ML estimates for materials that may not exist (not calculations)

With ML-DD-RSH-CAM, we obtain for the Al_Mg defect in Ag2MgSnS4 [I-4, tetragonal] (remark: further charges may be stable) a (+1/0) charge transition level above the VBM of 2.47 eV. Calculations on Al on Zn's site in MgZn7Se8 [F-43m] with ML-DFT-HSE06 (remark: further charges may be stable) yield a (+1/0) charge transition level above the VBM of 2.50 eV. Calculations on the Sr_Ag defect in AgCd2AlO4 [I-42m, tetragonal] with ML-r2SCAN with HSE06 band edges (remark: further charges may be stable) yield a (+1/0) charge transition level above the VBM of 1.31 eV. With ML-DFT-HSE06, we obtain for the S_Sb defect in SrMgSbF [P4/nmm, tetragonal] (remark: further charges may be stable) a (+1/0) charge transition level above the VBM of 1.70 eV.